Rough figures, taken from calculations and perturbed at random

Formula, Case, Method, Remark, Result
4H-SiC, Al on Si's site next to interstitial C, approximate HSE06, -, "0/-1 level, VBM-referenced 2.23 eV"
monoclinic HfO2, nearest-neighbour configuration of the Li_i defect and Sr at a site normally held by Hf, approximate HSE06, the host may rearrange around Sr_Hf–Li_i(+1); the host may rearrange around Sr_Hf(0), binding energy (positive if they attract) (Sr_Hf(0) + Li_i(+1) → Sr_Hf–Li_i(+1)) 0.82 eV